# Estimates from a network trained on simulations

Co1 Cs2 S4 Ti1 (P21, #4) by ML-r2SCAN → estimated band gap 1.3 eV
Al1 Ga10 La2 (I4/mmm, #139), Ga vacancy (V_Ga) diffusion, path: the easiest by ML-r²SCAN on a learned potential's paths → migration barrier 0.3 eV